A fitted model's guesses for known or invented materials (not calculations):

compound, functional, electron injection barrier [eV]
Zn(0001) bonded to rock salt-structured BaO(001), ML-r2SCAN+rVV10 with HSE06 band edges, 1.2
Pt3Sn(111) bonded to β-NaFeO2-structured LiGaO2(100), ML-r2SCAN+rVV10 with HSE06 band edges, 2.3
Al(111) on Sr2TiO4(001) (K2NiF4 structure), ML-r2SCAN+rVV10 with HSE06 band edges, -0.2
Co(0001) bonded to scheelite-structured PbWO4(001), ML-r2SCAN+rVV10 with HSE06 band edges, 1.5
Al(111) on ZnTiO3(10−14) (ilmenite structure), ML-r2SCAN+rVV10 with HSE06 band edges, 0.9
Mo(110) bonded to ZrO2-terminated cubic perovskite-structured BaZrO3(001), ML-r2SCAN+rVV10 with HSE06 band edges, 1.1
Cr(110) bonded to Si3N4(0001) (β-silicon nitride type), ML-r2SCAN+rVV10 with HSE06 band edges, 3.5
Al(111) bonded to rock salt-structured CaO(001), ML-r2SCAN+rVV10 with HSE06 band edges, 1.6
Ir(111) bonded to antifluorite-structured Li2O(111), ML-r2SCAN+rVV10 with HSE06 band edges, 5.5
Pt(001) bonded to γ-LiAlO2-structured LiAlO2(100), ML-r2SCAN+rVV10 with HSE06 band edges, 3.1
Sb(0001) bonded to lithium niobate-structured LiTaO3(10−10), ML-r2SCAN+rVV10 with HSE06 band edges, 1.8
Re(0001) bonded to rock salt-structured KCl(001), ML-r2SCAN+rVV10 with HSE06 band edges, 2.8
Re(0001) on NaCl(001) (rock salt structure), ML-r2SCAN+rVV10 with HSE06 band edges, 2.9
CuZn(110) bonded to TiO2(101) (rutile type), ML-r2SCAN+rVV10 with HSE06 band edges, 0.4
Sn(100) bonded to orthorhombic perovskite-structured LaGaO3(010), ML-r2SCAN+rVV10 with HSE06 band edges, 2.5
Cu(001) bonded to TiO2(001) (anatase type), ML-r2SCAN+rVV10 with HSE06 band edges, 0.2
Cr(110) bonded to olivine-structured BeAl2O4(100), ML-r2SCAN+rVV10 with HSE06 band edges, 4.5
Be(0001) bonded to B-type pentoxide-structured Ta2O5(111), ML-r2SCAN+rVV10 with HSE06 band edges, 0.9
Ga(010) bonded to orthorhombic perovskite-structured LaInO3(100), ML-r2SCAN+rVV10 with HSE06 band edges, 1.1
Al(001) bonded to sinoite-structured Si2N2O(010), ML-r2SCAN+rVV10 with HSE06 band edges, 3.8
Y(0001) bonded to Al-terminated γ-LiAlO2-structured LiAlO2(101), ML-r2SCAN+rVV10 with HSE06 band edges, 2.0
Cd(0001) bonded to rock salt-structured LiF(001), ML-r2SCAN+rVV10 with HSE06 band edges, 5.9
Pt(001) bonded to monazite-structured LaPO4(001), ML-r2SCAN+rVV10 with HSE06 band edges, 4.2
Al(111) bonded to SiO2(101) (α-cristobalite type), ML-r2SCAN+rVV10 with HSE06 band edges, 3.2
Os(0001) bonded to olivine-structured BeAl2O4(100), ML-r2SCAN+rVV10 with HSE06 band edges, 5.4
Cu3Au(111) on NaTaO3(001) (orthorhombic perovskite structure), ML-r2SCAN+rVV10 with HSE06 band edges, 0.3
Zr(0001) bonded to ilmenite-structured MgTiO3(10−14), ML-r2SCAN+rVV10 with HSE06 band edges, 0.7
Au(111) bonded to SrO-terminated cubic perovskite-structured SrTiO3(001), ML-r2SCAN+rVV10 with HSE06 band edges, 2.3
CuPd(110) bonded to rutile-structured MgF2(100), ML-r2SCAN+rVV10 with HSE06 band edges, 3.0
Y(0001) on NaF(110) (rock salt structure), ML-r2SCAN+rVV10 with HSE06 band edges, 1.4
Rh(111) bonded to ilmenite-structured ZnTiO3(10−14), ML-r2SCAN+rVV10 with HSE06 band edges, 1.8
V(110) bonded to rock salt-structured KCl(001), ML-r2SCAN+rVV10 with HSE06 band edges, 1.4